Surrogate-model predictions

Q: What does surrogate HSE06 give for a Hf–Ga defect pair ($\mathrm{Hf_{Ga}}$–$\mathrm{Ga_{i}}$) in wurtzite GaN [P6$_{3}$mc, #186]?
A: The pair binding energy for ($\mathrm{Hf_{Ga}}$–$\mathrm{Ga_{i}}$)$^{+4}$ formed from $\mathrm{Hf_{Ga}}^{+1}$ + $\mathrm{Ga_{i}}^{+3}$ (positive means attraction) is -1.05 eV.

Q: What does ML-predicted HSE06 give for a vacancy–Na defect pair ($\mathrm{V_{Hf}}$–$\mathrm{Na_{i}}$) in ferroelectric orthorhombic HfO$_{2}$?
A: The pair binding energy for Fermi energy at mid-gap (positive means attraction) is 2.86 eV.

Q: What does estimated HSE06 give for migration of the Ti interstitial in zinc-blende ZnSe [F$\bar{4}$3m, #216] (q = 0)?
A: The migration barrier is 1.17 eV.

Task: estimate the ML-HSE06 result for B on Zn's site next to a vacancy of Zn in B4 ZnO (remark: shallow levels aren't counted).
Answer: charge-state transition level (0/-1) referenced to the VBM 0.8 eV

Q: What does ML-HSE06 give for B on Ga's site next to Sc on Ga's site in zinc-blende GaAs [F-43m]?
A: The pair binding energy for neutral pair from neutral constituents (positive means attraction) is 0.06 eV.

Q: What does ML-HSE06 give for Ge on C's site next to In on C's site in 3C-SiC [F-43m]?
A: The pair binding energy for ($\mathrm{Ge_{C}}$–$\mathrm{In_{C}}$)$^{+1}$ formed from $\mathrm{Ge_{C}}^{0}$ + $\mathrm{In_{C}}^{+1}$ (positive means attraction) is 0.3 eV.

Q: What does ML-estimated HSE06 give for a Fe–vacancy defect pair ($\mathrm{Fe_{Al}}$–$\mathrm{V_{N}}$) in 2H-AlN?
A: The pair binding energy for ($\mathrm{Fe_{Al}}$–$\mathrm{V_{N}}$)$^{+1}$ formed from $\mathrm{Fe_{Al}}^{0}$ + $\mathrm{V_{N}}^{+1}$ (positive means attraction) is 0.53 eV.

Task: estimate the ML-estimated HSE06 result for an Al–Zn defect pair ($\mathrm{Al_{O}}$–$\mathrm{Zn_{Al}}$) in sapphire (Al$_{2}$O$_{3}$).
Answer: pair binding energy for neutral pair from neutral constituents (positive means attraction) 4.76 eV

Q: What does ML-predicted HSE06 give for a Cu–P defect pair ($\mathrm{Cu_{Si}}$–$\mathrm{P_{Si}}$) in diamond cubic Si [Fd$\bar{3}$m, #227]?
A: The pair binding energy for Fermi energy at the valence band edge (positive means attraction) is 0.57 eV.

Task: estimate the ML-predicted HSE06 result for a C–P defect pair ($\mathrm{C_{O}}$–$\mathrm{P_{O}}$) in cubic Y$_{2}$O$_{3}$ (remark: shallow levels aren't counted).
Answer: charge-state transition level (-1/-3) referenced to the VBM 4.57 eV

Q: What does ML-estimated HSE06 give for a H–Ni defect pair ($\mathrm{H_{i}}$–$\mathrm{Ni_{i}}$) in diamond (C)?
A: The pair binding energy for ($\mathrm{H_{i}}$–$\mathrm{Ni_{i}}$)$^{+1}$ formed from $\mathrm{H_{i}}^{0}$ + $\mathrm{Ni_{i}}^{+1}$ (positive means attraction) is 1.19 eV.

Q: What does surrogate HSE06 give for an As–Ti defect pair ($\mathrm{As_{O}}$–$\mathrm{Ti_{Zr}}$) in m-ZrO$_{2}$?
A: The pair binding energy for neutral pair from neutral constituents (positive means attraction) is 0.75 eV.

Q: What does ML-estimated HSE06 give for Sr on Sc's site next to a vacancy of Sc in cubic Sc2O3 [Ia-3]?
A: The pair binding energy for ($\mathrm{Sr_{Sc}}$–$\mathrm{V_{Sc}}$)$^{-4}$ formed from $\mathrm{Sr_{Sc}}^{-1}$ + $\mathrm{V_{Sc}}^{-3}$ (positive means attraction) is -0.43 eV.

Task: estimate the ML-predicted HSE06 result for a Te–H defect pair ($\mathrm{Te_{O}}$–$\mathrm{H_{i}}$) in α-quartz SiO$_{2}$ [P3$_{2}$21, #154].
Answer: pair binding energy for ($\mathrm{Te_{O}}$–$\mathrm{H_{i}}$)$^{+3}$ formed from $\mathrm{Te_{O}}^{+2}$ + $\mathrm{H_{i}}^{+1}$ (positive means attraction) -1.06 eV

Q: What does surrogate HSE06 give for a Sc–F defect pair ($\mathrm{Sc_{Ga}}$–$\mathrm{F_{i}}$) in beta-Ga$_{2}$O$_{3}$ [C2/m, #12]?
A: The pair binding energy for neutral pair from neutral constituents (positive means attraction) is 0.46 eV.

Q: What does estimated HSE06 give for Cd on Zr's site next to Ta on Hf's site in HfZrO4 [Pc] (an ordered alloy)?
A: The pair binding energy for ($\mathrm{Cd_{Zr}}$–$\mathrm{Ta_{Hf}}$)$^{0}$ formed from $\mathrm{Cd_{Zr}}^{-1}$ + $\mathrm{Ta_{Hf}}^{+1}$ (positive means attraction) is 0.36 eV.